Estimates, from a fitted model

Columns: ML-estimated ΔH_f [eV/atom]; ML-estimated highest Γ-point phonon frequency [cm⁻¹]; ML-estimated Debye temperature [kelvin]; ML-estimated mean atomic volume [Å³]
AlTe | -0.52 410 199 29
Sb2TaO6 | -2.11 900 337 13.9
EuTiClO3 | -3.24 740 354 15.2
RbZnCl3 | -1.84 310 174 28
EuNi2 | -0.29 210 239 16.0
Cs2RbNdCl6 | -2.46 260 152 37
Y4Cd3O9 | -2.92 620 377 14.7
KRh3 | 0.15 260 267 18.2
Ca5VGe2SN7 | -1.13 880 474 14.8
HN3 | 0.43 3600 270 10.9
TiMnP2O6 | -2.58 1100 466 12.2
K2HgF4 | -2.39 390 209 18.3
Se2S5 (P21/c, No. 14) | 0.01 440 165 26
Sr3P3N7 | -1.17 1200 490 13.4
Ga2TiO5 | -2.60 830 577 11.0
HfAl5 | -0.27 380 452 17.2